Estimates, from a fitted model

Columns: ML-estimated thermal conductivity k [W m⁻¹ K⁻¹]; ML-estimated hardness [HV]
Sr4ErB3O10 1.56 587
GeLi8S6 3.01 257
PdSbTi 3.09 428
Li2.68As0.8Se0.32 2.64 321
Ag12Cu4S13 2.21 85
F8LaLi2Lu [No. 88] 3.69 281
Al3La0.48Ti0.52 27.4 444
F8Mn2Pt 1.66 277
CsAgI2 0.262 35.0
InSZn5 8.3 233
Ag2SiTe4Zn 0.69 211
Eu0.87Ba0.13O 1.79 555
Ag2I3Rb 0.164 39.8
SmRu5As3 9.1 735
HfSe 6.5 524
In0.96Yb1.04Si2O7 4.73 1125
BaN2Sn [No. 33] 6.0 680
CoN2Sr2 3.52 494
Ba0.16Cd0.84F2 1.48 181
GeTe3Tl4 0.472 121
Fe3Si2Te6 1.92 234
IrPdSc 20.3 643
MgO6Si2Sr 4.24 774
Mn3O6Sn2 3.84 543
HoCa2P2 8.9 417
Co8O8Rh [No. 225] 6.8 671
ClHoO4Sm2 [No. 123] 2.91 493
H4N2NiO2S2Si2 [No. 62] 2.77 409
Ba2H2Nb8O23 1.46 709
Ca4TeAs2 [I-42d] 1.49 280
CeSe6Sr2 1.09 232
F19Na7Ti3 2.41 195